Machine-learning estimates, not calculations

P63/mmc Cd(0001) on F-43m ZnS(111)A by ML-r²SCAN+rVV10 (remark: this method failed a lab check: work of separation) -> work of separation 0.68 J/m²
LaSb(100) (Fm-3m) deposited on TaON(11-1) (P2_1/c) by ML-r²SCAN+rVV10 (remark: this method failed a lab check: work of separation) -> work of separation 0.97 J/m²
Ni2B(101) (I4/mcm) deposited on Zr5Si3(0001) (P6_3/mcm) by ML-r²SCAN+rVV10 -> work of separation 4.07 J/m²
I4/mmm Mn2Au(001) on P6/mmm NbB2(10-11) by ML-r²SCAN+rVV10 -> work of separation 3.48 J/m²
TaN(100) (Fm-3m) deposited on AcOBr(001) (P4/nmm) by ML-r²SCAN+rVV10 (remark: this method failed a lab check: work of separation) -> work of separation 0.5 J/m²
Pbcn W2C(010) on R-3m CdCN2(01-12) by ML-r²SCAN+rVV10 (remark: this method failed a lab check: work of separation) -> work of separation 2.07 J/m²
Fm-3m YN(100) on Pbca ZnSb(100) by ML-r²SCAN+rVV10 -> work of separation 0.56 J/m²
KMgH3(100) (Pm-3m) deposited on GaP(110) (F-43m) by ML-r²SCAN+rVV10 -> work of separation 0.7 J/m²
I4/mcm TiSb2(101) on P-3m1 MgBr2(0001) by ML-r²SCAN+rVV10 (remark: this method failed a lab check: work of separation) -> work of separation 0.23 J/m²
BaCl2(001) (Pnma) deposited on CdTe(111)B (F-43m) by ML-r²SCAN+rVV10 -> work of separation 0.53 J/m²
Pb2ZrTiO6(110) (I4mm) [perovskite (100)] deposited on KTbS2(10-14) (R-3m) by ML-r²SCAN+rVV10 -> work of separation 1.41 J/m²
Y2Si2O7(111) (thortveitite structure)/Pd(111) interface by ML-r²SCAN+rVV10 (remark: this method failed a lab check: a work of adhesion's change between two substrates) -> work of separation 0.94 J/m²